Machine-learning estimates, not calculations

According to ML-predicted r²SCAN+rVV10, PrHg(100) [Pm-3m] with a TbHg(110) [Pm-3m] overlayer has a work of separation of 2.4 J/m².
At the ML-predicted r²SCAN+rVV10 level, BeO(0001)A [P63mc] with a PdF4(010) [Fdd2] overlayer shows a work of separation of 2.9 J/m².